Estimates for ideal, clean interfaces

At the estimated r2SCAN+rVV10 level, the hexagonal Hf5Si3(10-10)/cubic Mg2Ge(110) interface (remark: this method failed a lab check: work of separation) shows an ideal work of separation of 2.61 J/m².

According to estimated r2SCAN+rVV10, the monoclinic PrCuS2(001)/orthorhombic CuSbS2(001) interface has an ideal work of separation of 0.5 J/m².

At the estimated r2SCAN+rVV10 level, Pm-3m Cu3Au(100) on Cc Ga2Se3(010) (remark: this method failed a lab check: work of separation) shows an ideal work of separation of 1.53 J/m².

At the estimated r2SCAN+rVV10 level, the cubic TbHg(110)/orthorhombic Y3Ge5(001) interface shows an ideal work of separation of 1.91 J/m².

At the estimated r2SCAN+rVV10 level, P63/mmc Tc(10-10) on Fm-3m Co2MnSi(111) shows an ideal work of separation of 4.75 J/m².

According to estimated r2SCAN+rVV10, the cubic Nb(110)/hexagonal Ru(10-10) interface has an ideal work of separation of 5.87 J/m².

According to estimated r2SCAN+rVV10, the W(100) [Im-3m]/cubic Bi2Ir2O7(111) interface has an ideal work of separation of 4.53 J/m².

According to estimated r2SCAN+rVV10, the cubic V3Sn(100)/cubic AlP(100) interface (remark: this method failed a lab check: work of separation) has an ideal work of separation of 3.09 J/m².

At the estimated r2SCAN+rVV10 level, the cubic CaF2(111)/trigonal Ba5Ta4O15(0001) interface shows an ideal work of separation of 0.38 J/m².

According to estimated r2SCAN+rVV10, the orthorhombic SrCaGe(100)/tetragonal YPO4(110) interface has an ideal work of separation of 0.62 J/m².

According to estimated r2SCAN+rVV10, the cubic SrS(100)/tetragonal Cu2CdGeTe4(001) interface has an ideal work of separation of 0.64 J/m².

According to estimated r2SCAN+rVV10, the Fe2P-type Pd2Si(10−11)/Pt(111) interface (remark: this method has passed no lab check, and failed one on pairs that react) has an ideal work of separation of 3.36 J/m².

According to estimated r2SCAN+rVV10, R-3m MoB2(10-14) on R-3m SmSI(0001) (remark: this method failed a lab check: work of separation) has an ideal work of separation of 0.44 J/m².

According to estimated r2SCAN+rVV10, the hexagonal Hf(10-10)/monoclinic Ni3Sn4(100) interface has an ideal work of separation of 4.14 J/m².

At the estimated r2SCAN+rVV10 level, the cubic YPt3(100)/monoclinic Ir4Si5(001) interface shows an ideal work of separation of 4.79 J/m².

According to estimated r2SCAN+rVV10, Ca(001) on HfO2(110) (polar orthorhombic hafnia structure) (remark: this method failed a lab check: a work of adhesion's change between two substrates) has an ideal work of separation of 1.55 J/m².

At the estimated r2SCAN+rVV10 level, the trigonal Pr2O2S(01-11)/trigonal Sm2O2S(01-11) interface shows an ideal work of separation of 1.69 J/m².

At the estimated r2SCAN+rVV10 level, the cubic PdAs2(110)/hexagonal Nb3S4(10-10) interface shows an ideal work of separation of 1.43 J/m².

At the estimated r2SCAN+rVV10 level, Fm-3m Ni(100) on Fm-3m LiH(100) (remark: this method failed a lab check: work of separation) shows an ideal work of separation of 1.84 J/m².

According to estimated r2SCAN+rVV10, the cubic ScB12(111)/hexagonal SrPd5(10-10) interface has an ideal work of separation of 3.97 J/m².

At the estimated r2SCAN+rVV10 level, the cubic BaNbO3(100)/hexagonal WSe2(0001) interface (remark: this method failed a lab check: work of separation) shows an ideal work of separation of 1.05 J/m².

According to estimated r2SCAN+rVV10, the cubic YZn(100)/cubic V(110) interface has an ideal work of separation of 3.38 J/m².

According to estimated r2SCAN+rVV10, the cubic Ba3SnO(110)/orthorhombic CaNb2O6(010) interface (remark: this method failed a lab check: work of separation) has an ideal work of separation of 0.97 J/m².

At the estimated r2SCAN+rVV10 level, the orthorhombic RuAl2(001)/tetragonal Pr2O2Te(103) interface shows an ideal work of separation of 1.25 J/m².